YS on diamond(001)
functional: ML-r2SCAN with HSE06 band edges
remark: this method failed a lab check
barrier height Φ_Bn: 4.53 eV

ScRh on AlAs(001)
functional: ML-r2SCAN with HSE06 band edges
remark: this method failed a lab check
barrier height Φ_Bn: 0.73 eV

Be2Fe/cadmium sulfide (10-10) metal-semiconductor junction
functional: ML-r2SCAN with HSE06 band edges
remark: this method failed a lab check
barrier height Φ_Bn: 0.02 eV

Li on β-Ga2O3(001)
functional: ML-r2SCAN with HSE06 band edges
remark: this method failed a lab check
barrier height Φ_Bn: -0.26 eV